Neural-network predictions for possibly hypothetical materials (not simulated directly):

RbBrNO in P21/c / ML-r²SCAN / r2SCAN Eg w/o SOC 2.75 eV
RbMgSiO₃F in #189 / ML-r²SCAN / r2SCAN Eg w/o SOC 5.33 eV
HgB4O7 in Pmn21 / ML-r²SCAN / r2SCAN Eg w/o SOC 2.46 eV
AuInLaTe₃ in #1 / ML-r²SCAN / r2SCAN Eg w/o SOC 0.52 eV
FrLiSiGeO5 in P21 / ML-r²SCAN / r2SCAN Eg w/o SOC 4.61 eV
Sr₂SeS₆ in #2 / ML-r²SCAN / r2SCAN Eg w/o SOC 1.30 eV
BaCs₂O₂ in #60 / ML-r²SCAN / r2SCAN Eg w/o SOC 2.18 eV
C₅H₈O₅Sr in #14 / ML-r²SCAN / r2SCAN Eg w/o SOC 5.43 eV